Silicon substituting for vanadium (Si_V) in Cu₂V₂O₇ in P1̄ was studied in ML-DD-RSH-CAM (remark: further charges may be stable), where its transition level above valence band (+1/0) equals 1.2 eV.

Within an ML model of the study of adsorption in HSE06+D4 (starting from r²SCAN's structures), Ti₈CrSb₂(100) surface in Immm is found to have an adsorption energy of HCOO by HSE06+D4 of -3.9 eV.

Within ML-r²SCAN+rVV10 with HSE06 band edges, a rhombohedral KNdS₂(0001)/cubic AlSb(111)B heterostructure (remark: 4f levels left out) is found to have a valence offset (film less substrate) of -1.5 eV.

Within ML-r²SCAN+rVV10 with HSE06 band edges, a monoclinic La₂Si₂O₇(001)/monoclinic GdTaO₄(010) heterostructure (remark: 4f levels left out) is found to have a valence offset (film less substrate) of 0.3 eV.

Zirconium substituting for yttrium (Zr_Y) in Y₃CuGeSe₇ in P6₃ was studied in ML-r²SCAN with HSE06 band edges (remark: further charges may be stable), where its transition level above valence band (+1/0) equals 1.7 eV.

In₃Ga₄Sn₂ in P1̄ was studied in ML-r2SCAN, where its bulk modulus equals 46 GPa.

BaOsV2O8 in C2/m was studied in ML-r2SCAN, where its hole mass equals 5 m_e.

Within ML-r²SCAN+rVV10, TaNb₁₄Pt in Cmmm is found to have a bulk modulus of 193 GPa.

amorphous H37C28Si20N15 at 2.219 g/cm³ was studied in ML-r²SCAN+rVV10 (remark: a learned potential made the glass), where its Young's modulus equals 138 GPa.

Within ML-r²SCAN+rVV10, a cubic TiW(100) [bcc (100)]/hexagonal MoC(101̄0) junction (remark: this method failed a lab check) is found to have a work of separation of 5.7 J/m².

Within ML-DD-RSH-CAM, silicon substituting for aluminum (Si_Al) in GaAl₄P₅ in Imm2 (remark: further charges may be stable) is found to have a transition level above valence band (+1/0) of 2.4 eV.

Within ML-r²SCAN+rVV10, the AgBiAs₂S₆ bilayer (remark: this method failed a lab check) is found to have a work of separation of 0.31 J/m².

Within ML-r2SCAN, Mg5Ga7AuO16 in Cm is found to have a shear modulus of 77 GPa.

amorphous SiAsTeS (atomic ratio Si:As:Te:S = 12:12:21:55) was studied in an ML model of a learned potential, where its density equals 3.1 g/cm³.

CrZr2O6 in P-1 was studied in ML-r²SCAN, quasi-harmonic to first order, where its mean linear thermal expansion at 300 K by r2SCAN equals 6 10⁻⁶/K.

Ti in dilute solid solution in Sn in I4₁/amd was studied in ML-r2SCAN, where its heat of solution from its element equals 0.6 eV.